Machine-learning estimates, not calculations

Within ML-predicted r2SCAN+rVV10, Ce(111) on ZrSi(210) (FeB structure) (remark: this method has passed no lab check, and failed one on pairs that react) is found to have a work of separation of 2.66 J/m². P6/mmm SrAg5(10-10) on P4/nmm BaHBr(001) was studied in ML-predicted r2SCAN+rVV10 (remark: this method failed a lab check: work of separation), where its work of separation equals 0.46 J/m². the cubic HfW2(100)/cubic NiMnSb(110) interface was studied in ML-predicted r2SCAN+rVV10, where its work of separation equals 3.67 J/m². the L12 NbRh3(100)/orthorhombic IrGe(011) interface was studied in ML-predicted r2SCAN+rVV10, where its work of separation equals 3.81 J/m². Within ML-predicted r2SCAN+rVV10, the hexagonal NbSe2(0001)/cubic HoTl(111) interface is found to have a work of separation of 1.9 J/m². the B2 ErMg(100)/rhombohedral BiI3(0001) interface was studied in ML-predicted r2SCAN+rVV10 (remark: this method failed a lab check: work of separation), where its work of separation equals 1.91 J/m². Within ML-predicted r2SCAN+rVV10, the CrB-type TaB(010)/trigonal CaI2(0001) interface (remark: this method failed a lab check: work of separation) is found to have a work of separation of 0.34 J/m². Ga(010) on Cu2O(111) (cuprite structure) was studied in ML-predicted r2SCAN+rVV10 (remark: this method failed a lab check: a work of adhesion's change between two substrates), where its work of separation equals 1.76 J/m². Within ML-predicted r2SCAN+rVV10, the hexagonal Ti5Si3(0001)/rhombohedral YI3(0001) interface (remark: this method failed a lab check: work of separation) is found to have a work of separation of 1.01 J/m². Pmmn TaNi3(010) on P-3m1 PtTe2(0001) was studied in ML-predicted r2SCAN+rVV10, where its work of separation equals 2.34 J/m². Within ML-predicted r2SCAN+rVV10, the cubic ZrRh3(110)/cubic Pd3Sn(110) interface is found to have a work of separation of 4.73 J/m². Within ML-predicted r2SCAN+rVV10, the cubic ZrMo2(100)/cubic YSb(100) interface is found to have a work of separation of 2.15 J/m². the cubic LaRh2(110)/B2 TiTc(110) interface was studied in ML-predicted r2SCAN+rVV10, where its work of separation equals 3.94 J/m². the TaN(10-10) (P-62m)/cubic Ba3SnO(111) interface was studied in ML-predicted r2SCAN+rVV10, where its work of separation equals 2.29 J/m². Within ML-predicted r2SCAN+rVV10, Al(001) on Li3PO4(110) (lithiophosphate structure) (remark: this method failed a lab check: a work of adhesion's change between two substrates) is found to have a work of separation of 0.36 J/m². the WC-type MoP(10-10)/cubic TaN(100) interface was studied in ML-predicted r2SCAN+rVV10, where its work of separation equals 3.71 J/m². the body-centered tetragonal In(001)/cubic CuCl(100) interface was studied in ML-predicted r2SCAN+rVV10 (remark: this method failed a lab check: work of separation), where its work of separation equals 0.81 J/m². Ba(110) on ScB2(10−11) (aluminium diboride structure) was studied in ML-predicted r2SCAN+rVV10 (remark: this method has passed no lab check, and failed one on pairs that react), where its work of separation equals 1.55 J/m². Within ML-predicted r2SCAN+rVV10, the 1T-PdTe2(0001)/fcc Th(110) interface is found to have a work of separation of 2.54 J/m². Within ML-predicted r2SCAN+rVV10, Sn(100) on IrSi(011) (MnP structure) (remark: this method has passed no lab check, and failed one on pairs that react) is found to have a work of separation of 1.83 J/m². Ca(001) on RuO2(110) (rutile structure) was studied in ML-predicted r2SCAN+rVV10 (remark: this method has passed no lab check, and failed one on pairs that react), where its work of separation equals 3.65 J/m². Within ML-predicted r2SCAN+rVV10, Ru(0001) on AlF3(10−10) (rhombohedral trifluoride structure) (remark: this method failed a lab check: a work of adhesion's change between two substrates) is found to have a work of separation of 0.59 J/m². Within ML-predicted r2SCAN+rVV10, the orthorhombic Y3Ge5(011)/cubic AgBr(100) interface (remark: this method failed a lab check: work of separation) is found to have a work of separation of 1.11 J/m². Within ML-predicted r2SCAN+rVV10, the tetragonal Ni2B(101)/hexagonal MoC(10-10) interface is found to have a work of separation of 4.54 J/m².